{"compound": "In1 O6 Sb1 Zr1", "space_group": "P312", "method": "ML-r²SCAN+U", "modulus of elasticity [GPa]": 208}
{"compound": "Br8 Li6 Sn1", "space_group": "P2₁2₁2₁", "method": "ML-r²SCAN + SOC", "valence-band spin splitting Δ_v [meV]": 9.65}